{"formula": "In0.75Al0.1875Ga0.0625As/AlGaSb (Al fraction 0.75) heterostructure (substrate: GaSb(001))", "xc": "ML-HSE06 with spin–orbit coupling", "remark": "this method failed a lab check", "valence band step from Al0.75Ga0.25Sb to In0.75Al0.1875Ga0.0625As [eV]": -0.31}
{"formula": "In0.625Ga0.375As/In0.25Al0.75P on InP(110)", "xc": "ML-HSE06 with spin–orbit coupling", "remark": "this method failed a lab check", "valence band step from In0.25Al0.75P to In0.625Ga0.375As [eV]": 0.63}
{"formula": "AlAsP (P fraction 0.5)/In0.125Al0.1875Ga0.6875As0.75Sb0.25 heterostructure (substrate: InP(001))", "xc": "ML-HSE06 with spin–orbit coupling", "remark": "this method failed a lab check", "valence band step from In0.125Al0.1875Ga0.6875As0.75Sb0.25 to AlAs0.5P0.5 [eV]": -0.70}
{"formula": "Al0.375Ga0.625As0.5625Sb0.4375/Cd0.4375Mg0.5625S0.625Se0.375 heterostructure (substrate: InP(110))", "xc": "ML-HSE06 with spin–orbit coupling", "remark": "this method failed a lab check", "valence band step from Cd0.4375Mg0.5625S0.625Se0.375 to Al0.375Ga0.625As0.5625Sb0.4375 [eV]": 1.94}
{"formula": "InGaAs (In fraction 0.5)/In0.625Ga0.375As0.6875Sb0.3125 heterostructure (substrate: GaAs0.8125Sb0.1875(001))", "xc": "ML-HSE06 with spin–orbit coupling", "remark": "this method failed a lab check", "valence band step from In0.625Ga0.375As0.6875Sb0.3125 to In0.5Ga0.5As [eV]": -0.49}
{"formula": "GaAsP (P fraction 0.6875)/GaAsP (P fraction 0.5625) heterostructure (substrate: In0.125Ga0.875P(001))", "xc": "ML-HSE06 with spin–orbit coupling", "remark": "this method failed a lab check", "valence band step from GaAs0.4375P0.5625 to GaAs0.3125P0.6875 [eV]": -0.09}
{"formula": "In0.0625Al0.6875Ga0.25N/In0.125Al0.875N on GaN(10−10)", "xc": "ML-HSE06 with spin–orbit coupling", "remark": "this method failed a lab check", "valence band step from In0.125Al0.875N to In0.0625Al0.6875Ga0.25N [eV]": 0.05}
{"formula": "Zn0.0625Mg0.9375S0.75Se0.25/In0.1875Al0.8125As0.5625Sb0.4375 heterostructure (substrate: GaAs(001))", "xc": "ML-HSE06 with spin–orbit coupling", "remark": "this method failed a lab check", "valence band step from In0.1875Al0.8125As0.5625Sb0.4375 to Zn0.0625Mg0.9375S0.75Se0.25 [eV]": -2.49}
{"formula": "GaAs/InGaAs (In fraction 0.1875) heterostructure (substrate: Al0.125Ga0.875P(110))", "xc": "ML-HSE06 with spin–orbit coupling", "remark": "this method failed a lab check", "valence band step from In0.1875Ga0.8125As to GaAs [eV]": -0.10}
{"formula": "InAlAs (In fraction 0.8125)/In0.1875Al0.8125As0.375Sb0.625 heterostructure (substrate: GaSb(110))", "xc": "ML-HSE06 with spin–orbit coupling", "remark": "this method failed a lab check", "valence band step from In0.1875Al0.8125As0.375Sb0.625 to In0.8125Al0.1875As [eV]": -0.18}
{"formula": "InAlAs (In fraction 0.625)/InAlAs (In fraction 0.1875) heterostructure (substrate: GaAs(001))", "xc": "ML-HSE06 with spin–orbit coupling", "remark": "this method failed a lab check", "valence band step from In0.1875Al0.8125As to In0.625Al0.375As [eV]": 0.39}
{"formula": "In0.375Ga0.625P0.125Sb0.875/InAlAs (In fraction 0.375) heterostructure (substrate: InP(001))", "xc": "ML-HSE06 with spin–orbit coupling", "remark": "this method failed a lab check", "valence band step from In0.375Al0.625As to In0.375Ga0.625P0.125Sb0.875 [eV]": 1.16}
{"formula": "In0.25Al0.75As0.875Sb0.125/AlGaP (Al fraction 0.375) heterostructure (substrate: GaAs(001))", "xc": "ML-HSE06 with spin–orbit coupling", "remark": "this method failed a lab check", "valence band step from Al0.375Ga0.625P to In0.25Al0.75As0.875Sb0.125 [eV]": 0.47}
{"formula": "Zn0.25Cd0.75S0.5Te0.5/In0.75Al0.25As on InAs(001)", "xc": "ML-HSE06 with spin–orbit coupling", "remark": "this method failed a lab check", "valence band step from In0.75Al0.25As to Zn0.25Cd0.75S0.5Te0.5 [eV]": -0.39}
{"formula": "InGaAs (In fraction 0.75)/ZnCdS (Zn fraction 0.4375) heterostructure (substrate: InP(001))", "xc": "ML-HSE06 with spin–orbit coupling", "remark": "this method failed a lab check", "valence band step from Zn0.4375Cd0.5625S to In0.75Ga0.25As [eV]": 1.29}
{"formula": "MgZnO (Mg fraction 0.1875)/In0.0625Al0.75Ga0.1875N heterostructure (substrate: ZnO(10−10))", "xc": "ML-HSE06 with spin–orbit coupling", "remark": "this method failed a lab check", "valence band step from In0.0625Al0.75Ga0.1875N to Mg0.1875Zn0.8125O [eV]": 0.24}